compound & space group & method & volume dependence of the magnetic moment, ∂ln m/∂ln V \\
\hline
La3Mn4BiRh4O24 & C2/m & ML-r²SCAN+U & 0.80 \\
Al$_3$VO$_6$ & P2/c, #13 & ML-r²SCAN+U & 0.16 \\